Estimates, from a fitted model

ML-estimated band gap [eV]:
Mg0.1Mn0.9GeN2 is 2.7
Ba6Ti2P2S15 is 1.9
sodium neodymium lanthanum telluride NaNd0.85La0.15Te2 is 2.0
Li2BiB3O7 is 3.8
ZrCd3(TeF3)2 is 2.8
Ca2C(NCl)2 is 5.5
NiAs1.99P0.01O6 is 3.7
SrSnCO5 is 4.6